| Formula | Space group | Method | Mean electron effective mass [m_e] |
|---|---|---|---|
| La9Si6W2I2O31 | Fmm2 | ML-DFT (r2SCAN) | 9.5 |
| La$_5$AuSe$_8$ | I$\bar{4}$, no. 82 | ML-r²SCAN+rVV10 | 0.76 |
| BeGa$_2$SiN$_4$ | Pna2$_1$, no. 33 | ML-DFT (r2SCAN) | 0.32 |
| CsK$_2$Cu$_3$P$_2$ | R$\bar{3}$m, no. 166 | ML-r²SCAN+rVV10 | 0.36 |
| Sc$_2$PaMoO$_8$ | Cmmm, no. 65 | ML-DFT (r2SCAN) | 4.3 |
| CaAlBr5 | P212121 | ML-DFT (r2SCAN) | 0.43 |
| Ca$_2$MgH$_6$ | Immm, no. 71 | ML-DFT (r2SCAN) | 0.53 |
| Na$_{20}$Ti$_3$Si$_2$F$_{35}$ | R3, no. 146 | ML-r²SCAN+U | 14.0 |
| Ga$_4$ZrO$_8$ | C2/m, no. 12 | ML-HSE06 with spin-orbit coupling where it matters, over all directions | 0.38 |
| AgZn$_6$AlTe$_2$S$_6$ | Fmm2, no. 42 | ML-DFT (r2SCAN) | 0.200 |
| CsHgAlF$_6$ | Imma, no. 74 | ML-DFT (r2SCAN) | 0.77 |
| InGe$_3$P$_3$Pd$_3$O$_{18}$ | Pnma, no. 62 | ML-DFT (r2SCAN) | 4.2 |
| C4H3BrN2 | P21/c | ML-r²SCAN+rVV10 | 4.4 |
| NaZn$_2$GaB$_2$O$_7$ | I$\bar{4}$2m, no. 121 | ML-DFT (r2SCAN) | 0.44 |
| ordered CsSn$_{0.5}$Si$_{0.5}$Te$_2$ | P2$_1$/c, no. 14 | ML-r²SCAN+rVV10 | 1.00 |
| ordered LiGa$_{0.5}$Al$_{0.5}$Te$_2$ | I$\bar{4}$, no. 82 | ML-r²SCAN+rVV10 | 0.55 |
| Mg30CdCaO32 | P4/mmm | ML-DFT (r2SCAN) | 0.38 |
| C$_{10}$H$_{11}$NO$_4$ | P$\bar{1}$, no. 2 | ML-DFT (r2SCAN) | 6.6 |
| Ca$_3$In$_2$P$_4$ | Pnnm, no. 58 | ML-r²SCAN+rVV10 | 0.31 |
| NbFe$_2$F$_8$ | Cm, no. 8 | ML-r²SCAN+U | 17.8 |
| Li6Nd(ErO3)3 | P21/c | ML-DFT (r2SCAN) | 0.90 |
| Rb4PbU3S12 | Im-3m | ML-r²SCAN+rVV10 | 4.7 |
| C16H17NO4S2 | P-1 | ML-r²SCAN+rVV10 | 7.5 |
| CaCuAs$_2$O$_7$ | P$\bar{1}$, no. 2 | ML-DFT (r2SCAN) | 15.4 |